1. MgAs9Sb2 (P4/mmm, #123): ML-r2SCAN reflectance at 450 nm 66.8 %
2. Sc6Cr2Ge (Immm): ML-r2SCAN reflectance at 450 nm 48.2 %
3. Nb2VSb (P42/mmc, #131): ML-r2SCAN reflectance at 450 nm 57.3 %
4. PdV6Ag2 (P4/mmm): ML-r2SCAN reflectance at 450 nm 58.6 %
5. CaCu6Ge2 (Cmcm, #63): ML-r2SCAN reflectance at 450 nm 52.8 %
6. ScTi3C (Pmn21): ML-r2SCAN reflectance at 450 nm 45.8 %
7. Mn5Al5Fe2 (P4/mmm, #123): ML-r2SCAN reflectance at 450 nm 48.9 %
8. AuNbW14 (Cmmm, #65): ML-r2SCAN reflectance at 450 nm 53.0 %
9. SrPd6SiMg3 (P-6m2): ML-r2SCAN reflectance at 450 nm 52.0 %
10. Au2SiLa (Pmc21, #26): ML-r2SCAN reflectance at 450 nm 48.9 %
11. Ba2La2Zn (I4/mmm, #139): ML-r2SCAN reflectance at 450 nm 56.0 %
12. NbV2W3Mo6 (Cmmm, #65): ML-r2SCAN reflectance at 450 nm 57.0 %
13. Ca2Mg6Sn3 (P-62m): ML-r2SCAN reflectance at 450 nm 59.8 %
14. Y8C3Po3S (R-3m, #166): ML-r2SCAN reflectance at 450 nm 32.5 %
15. Zr2CdPt2 (Immm): ML-r2SCAN reflectance at 450 nm 45.5 %
16. BaGa2Sn2 (I4/mmm, #139): ML-r2SCAN reflectance at 450 nm 62.0 %
17. Ba2CuSe3 (Immm): ML-r2SCAN+rVV10 reflectance at 450 nm 20.5 %
18. Mg6Zn11InPt2 (C2/m): ML-r2SCAN reflectance at 450 nm 74.5 %
19. Y4Rh2PTe (P2/m, #10): ML-r2SCAN+rVV10 reflectance at 450 nm 42.1 %
20. In2VBi (Pmmn): ML-r2SCAN+rVV10 reflectance at 450 nm 61.1 %
21. CaCoSc3 (Pmn21, #31): ML-r2SCAN+rVV10 reflectance at 450 nm 50.6 %
22. La3Sc3CuSb13Au6 (P4mm, #99): ML-r2SCAN+rVV10 reflectance at 450 nm 55.7 %
23. AlZrPdZn (F-43m): ML-r2SCAN reflectance at 450 nm 42.2 %
24. Sc4IrSn2 (C2/m, #12): ML-r2SCAN reflectance at 450 nm 44.3 %
25. La16Y3Ge2C10 (C2/m, #12): ML-r2SCAN reflectance at 450 nm 40.3 %
26. GePd3Rh2 (Cmmm, #65): ML-r2SCAN reflectance at 450 nm 61.5 %
27. TiIr4O2Ge (P4/mmm, #123): ML-r2SCAN reflectance at 450 nm 52.9 %
28. Ti2MoAs2 (Pbam, #55): ML-r2SCAN reflectance at 450 nm 48.3 %
29. YPd4ScZn2 (R-3m, #166): ML-r2SCAN reflectance at 450 nm 40.0 %
30. La3FeO (P-1): ML-r2SCAN reflectance at 450 nm 51.4 %
31. Ba2Mg5Pb3 (Ibam, #72): ML-r2SCAN reflectance at 450 nm 57.0 %
32. Y2Pt3AgGa4 (P-4m2, #115): ML-r2SCAN reflectance at 450 nm 43.6 %